Output of a DFT surrogate for materials that may not exist (not calculations)

formula; symmetry; functional; elastic constant C44 [GPa]
TaNb3Sb3O; Pm-3; ML-r²SCAN; 63
ZrPd5B2; Immm; ML-r²SCAN; 70
La2ScPd3Si4; P-4m2; ML-r²SCAN; 58
CaLaRh2In4; Amm2; ML-r²SCAN; 25
LuMoO4F; P-1; ML-r²SCAN; 33
La4SnTe2Se; P2/m; ML-r2SCAN+rVV10; 52
Ba4NaLa3Se6O6; R3; ML-r²SCAN; 25
SrGe2Cu3; P6/mmm; ML-r²SCAN; 41
Cs4AuI3; P4/mmm; ML-r2SCAN+rVV10; 4
Ac2CuN2F2; I4/mmm; ML-r²SCAN; 53
MnSnS2; R-3m; ML-r²SCAN; 9
SrCa2Mg2; P4/mbm; ML-r²SCAN; 16
YScAgS; R3m; ML-r²SCAN; 24
AlY4S8; F-43m; ML-r²SCAN; 17
BiRhOW; P4/nmm; ML-r²SCAN; 17
YCu2InO4; P-3m1; ML-r²SCAN; 17
Ca3Ga2Rh9Au4; R-3; ML-r²SCAN; 45
MgPdPt; P63/mmc; ML-r²SCAN; 36
H2Pd8As; Amm2; ML-r²SCAN; 42
Cs4Ba3Mg3Zn10Ni3Au2; I4/mmm; ML-r²SCAN; 8
Er2MgS4; Pnma; ML-r²SCAN; 29
Ge6Co3CrO12; C2; ML-r2SCAN+U; 36
Zn14GaGe3As4Pd2; Cccm; ML-r²SCAN; 31
Y2Rh6SiC; I4/mcm; ML-r²SCAN; 64